# Approximate values from a learned model for materials that may not exist

Si0.7Ti0.24Ta0.06O1.426N0.402 glass by ML-r2SCAN (remark: a learned potential made the glass) => energy of formation (E_form) -2.5 eV atom⁻¹
(SiO2)0.765(Ta2O5)0.176(MgO)0.059 glass by ML-r2SCAN (remark: a learned potential made the glass) => energy of formation (E_form) -2.9 eV atom⁻¹
Ge14Si12As20Sb54 glass by ML-r2SCAN+D3 (remark: a learned potential made the glass) => energy of formation (E_form) 0.0 eV atom⁻¹
Si0.5La0.34Al0.16O1.548N0.135 glass by ML-r2SCAN (remark: a learned potential made the glass) => energy of formation (E_form) -3.1 eV atom⁻¹
(MgO)0.645(La2O3)0.142(Ta2O5)0.148(SiO2)0.065 glass by ML-r2SCAN (remark: a learned potential made the glass) => energy of formation (E_form) -3.1 eV atom⁻¹
Ge13As15Se72 glass by ML-r2SCAN+D3 (remark: a learned potential made the glass) => energy of formation (E_form) -0.1 eV atom⁻¹
amorphous Sb68Al28Ti4 oxynitride with 24% N by ML-r2SCAN (remark: a learned potential made the glass) => energy of formation (E_form) -1.7 eV atom⁻¹
Ga51Sb15S34 glass by ML-r2SCAN+D3 (remark: a learned potential made the glass) => energy of formation (E_form) -0.4 eV atom⁻¹
(SiO2)0.718(Al2O3)0.244(Sc2O3)0.038 glass by ML-r2SCAN (remark: a learned potential made the glass) => energy of formation (E_form) -3.0 eV atom⁻¹
Si0.72Al0.28O0.93N0.62 glass by ML-r2SCAN (remark: a learned potential made the glass) => energy of formation (E_form) -2.1 eV atom⁻¹
Ga11Ge53As6Te30 glass by ML-r2SCAN+D3 (remark: a learned potential made the glass) => energy of formation (E_form) 0.0 eV atom⁻¹
amorphous Si65La29Ti6 oxide by ML-r2SCAN (remark: a learned potential made the glass) => energy of formation (E_form) -3.2 eV atom⁻¹
(Al2O3)0.835(SrO)0.165 glass by ML-r2SCAN (remark: a learned potential made the glass) => energy of formation (E_form) -3.1 eV atom⁻¹
Si0.89Ta0.11O1.251N0.536 glass by ML-r2SCAN (remark: a learned potential made the glass) => energy of formation (E_form) -2.2 eV atom⁻¹
amorphous As10Si12Te78 by ML-r2SCAN+D3 (remark: a learned potential made the glass) => energy of formation (E_form) 0.1 eV atom⁻¹
amorphous As68Y17Sc15 oxynitride with 23% N by ML-r2SCAN (remark: a learned potential made the glass) => energy of formation (E_form) -2.1 eV atom⁻¹
amorphous Si64Ti36 oxide by ML-r2SCAN (remark: a learned potential made the glass) => energy of formation (E_form) -2.9 eV atom⁻¹
Si6As38Se56 glass by ML-r2SCAN+D3 (remark: a learned potential made the glass) => energy of formation (E_form) -0.1 eV atom⁻¹
amorphous Al54La25Si11Ti10 oxide by ML-r2SCAN (remark: a learned potential made the glass) => energy of formation (E_form) -3.3 eV atom⁻¹
amorphous Ge80Al20 oxide by ML-r2SCAN (remark: a learned potential made the glass) => energy of formation (E_form) -2.3 eV atom⁻¹
Si0.67La0.27Mg0.06O1.018N0.525 glass by ML-r2SCAN (remark: a learned potential made the glass) => energy of formation (E_form) -2.5 eV atom⁻¹
(Al2O3)0.376(Y2O3)0.358(Ta2O5)0.101(SiO2)0.165 glass by ML-r2SCAN (remark: a learned potential made the glass) => energy of formation (E_form) -3.4 eV atom⁻¹
(Y2O3)0.399(MgO)0.476(SiO2)0.126 glass by ML-r2SCAN (remark: a learned potential made the glass) => energy of formation (E_form) -3.3 eV atom⁻¹
amorphous Si52Ta38Al10 oxynitride with 10% N by ML-r2SCAN (remark: a learned potential made the glass) => energy of formation (E_form) -2.7 eV atom⁻¹